crystal; theory; remark; result
a-GeSiSbTe (atomic ratio Ge:Si:Sb:Te = 24:14:18:44); ML-r2SCAN+D3; a learned potential made the glass; predicted bandgap energy with band tails omitted 1.04 eV
amorphous Si58Ta31Sc11 oxynitride with 40% N; ML-DFT-r2SCAN; a learned potential made the glass; predicted electronic band gap taking tail states into account 2.55 eV
a-GaLaAsSe (atomic ratio Ga:La:As:Se = 12:9:21:58); ML-DFT-HSE06; a learned potential made the glass; predicted bandgap energy with band tails omitted 2.28 eV
a-SiAsSeS (atomic ratio Si:As:Se:S = 11:49:8:32); ML-DFT-HSE06; a learned potential made the glass; predicted bandgap energy with band tails omitted 2.30 eV